All results below come from a machine-learned surrogate that estimates what the named method would give; none is a calculation or measurement. Some random noise has been added.

In surrogate r²SCAN, the relaxed interfacial work of separation associated with the Au (001)/ReB₂ (101̄0) boundary decorated with 6.2 hydrogen atoms per square nanometre (remark: not checked against measurements) is 1.57 J m⁻².
For one boron atom in an interstitial position at the interface between Pb (fcc) and Ge (001) (remark: an idealized interface), surrogate r²SCAN gives the bulk-to-interface segregation energy as -2.8 eV.
Note that the surrogate HSE binding energy (positive if they attract) (between neutral defects) for a complex of Li on a lattice site and Cl on a lattice site (Li_Si–Cl_Si) in Si is about 3.6 eV.
For baddeleyite-type HfO₂ (111) coated with Ru (0001), with a sheet density of 2.1e14 nitrogen atoms per cm² at the boundary (remark: not checked against measurements), surrogate r²SCAN gives the relaxed work of separation (impurity left on the energetically preferred surface) as 0.70 J m⁻².
The value we adopt for the surrogate HSE association energy (neutral defects, isolated defects minus complex) of platinum in an interstitial position paired with copper-site zirconium in Cu2O (Pn-3m, no. 224) is 2.8 eV.
If you need the solute segregation energy (energy with the dopant at its preferred interface site less that with it in the semiconductor) for one tellurium atom in place of a host Si atom at the interface of Be₅Au (relaxed from COD 1510596) on Si (110) (remark: an idealized interface), surrogate r²SCAN gives about -1.9 eV.
Next is an interface holding 8.1 atoms/nm² of chlorine between Co (0001) and quartz-type SiO₂ (0001) (remark: not checked against measurements), where surrogate r²SCAN puts the separation energy per unit area (after relaxation, impurity kept on the side that minimizes the energy) at 0.0 J m⁻².
Result for the Ptᵢ–Taᵢ pair in hafnon (HfSiO₄), surrogate HSE level, binding energy for neutral pair from neutral constituents (positive = bound): 2.9 eV.
Turning to selenium on a host lattice site at the plane of contact between LaTe (relaxed from COD 4344351) and SiGe (001) (remark: an idealized interface), the surrogate r²SCAN interface segregation energy amounts to -1.5 eV.
Within surrogate HSE, the complex binding energy (energy released on pairing) for neutral pair from neutral constituents for interstitial silver next to a silver substitutional on molybdenum in molybdenite (molybdenum disulfide) (P6_3/mmc, hexagonal) comes to about 1.1 eV.
At the surrogate r²SCAN level, the relaxed work of separation for the Pt (111)/baddeleyite-type HfO₂ (1̄11) junction incorporating oxygen at 13.7 atoms per nm² (remark: not checked against measurements) is 0.6 J m⁻².
Modelling an interface holding 2.1 sulfur atoms per square nanometre between Cu (111) and TiSi-ended Ti₅Si₃ (0001) (remark: this method has passed no lab check, and failed one on pairs that react) with surrogate r2SCAN+rVV10, one finds that the relaxed interfacial work of separation is 1.86 J m⁻².
The surrogate HSE data give the complex binding energy (positive if bound) for neutral pair from neutral constituents for the (C_Si + Pd_Si) complex in zinc-blende SiGe (F-43m, an ordered alloy) as 0.1 eV.
